| Formula | Symmetry | Case | Functional | Formation enthalpy [eV] |
|---|---|---|---|---|
| tetragonal Mn2HfS4 | P4122, tetragonal | Va(Hf)^{0}, Hf-rich growth conditions | ML-DFT-r2SCAN | 7.48 |
| hexagonal Ti2CrO | P63/mmc, hexagonal | Va(O)^{0}, O-rich growth conditions | ML-DFT-r2SCAN | 5.75 |
| Ba7Bi2Te10 | C2 | neutral Te vacancy, Te-rich | ML-r2SCAN+rVV10 | 2.33 |
| monoclinic CaLaSiSbO6 | P21, monoclinic | Va(O)^{0}, O-rich growth conditions | ML-r2SCAN+U | 4.43 |
| TbZrInC2O8 | P1 | neutral O vacancy, O-rich | ML-DFT-r2SCAN | 4.74 |
| cubic TiTaMoCo | F-43m, cubic | Va(Mo)^{0}, Mo-rich growth conditions | ML-DFT-r2SCAN | 2.89 |
| hexagonal Zn2Mo3O8 | P63mc, hexagonal | Va(O)^{0}, O-rich growth conditions | ML-r2SCAN+U | 4.68 |
| monoclinic Nb14H8Cu2N6O | C2/c, monoclinic | Va(Nb)^{0}, Nb-rich growth conditions | ML-r2SCAN+rVV10 | 1.67 |
| Mg3Ta2N4 | C2/m | neutral N vacancy, N-rich | ML-DFT-r2SCAN | 3.46 |
| tetragonal Ba2NiN2 | I4/mmm, tetragonal | Va(Ba)^{0}, Ba-rich growth conditions | ML-DFT-r2SCAN | 4.22 |
| La3NbO7 | Cmcm | neutral O vacancy, O-rich | ML-DFT-r2SCAN | 5.99 |
| monoclinic CrPd7Cu4 | C2/m, monoclinic | Va(Cu)^{0}, Cu-rich growth conditions | ML-DFT-r2SCAN | 1.20 |